# Surrogate-model predictions for real and hypothetical materials (not simulated directly)

| Compound | Symmetry | Theory | Result |
|---|---|---|---|
| monoclinic La₂Cu₃Zn₂ | C2/m | ML-r2SCAN | plasma frequency 3.71 eV |
| tetragonal Y₂ScGaC | P4/mmm | ML-r2SCAN | plasma frequency 0.99 eV |
| La2Ag3In2 | C2/m | ML-r2SCAN | plasma frequency 3.38 eV |
| rhombohedral Nb₅SnAsC₃ | R3̄m | ML-r2SCAN | plasma frequency 4.04 eV |
| tetragonal MoZnPdPt | P4mm | ML-r2SCAN | plasma frequency 5.41 eV |
| tetragonal Sr₂Pt₃Zn₄Ga | P4̄m2 | ML-r2SCAN | plasma frequency 4.54 eV |
| tetragonal CrAu₃Pt₂ | P4̄2m | ML-r2SCAN | plasma frequency 4.18 eV |
| cubic ZrTi₃Pd₁₀Rh₂ | Pm3̄ | ML-r2SCAN | plasma frequency 2.69 eV |
| tetragonal YNiRhGaAs | P4/nmm | ML-r2SCAN | plasma frequency 3.99 eV |
| orthorhombic FeCo₅Pt₆ | Immm | ML-r2SCAN | plasma frequency 5.69 eV |
| tetragonal Sr₄Ni₆Ge₈IrPd | P4̄m2 | ML-r2SCAN | plasma frequency 4.18 eV |
| PFe | P4/mmm | ML-r²SCAN, from the Fermi surface | mean plasma frequency 3.97 eV |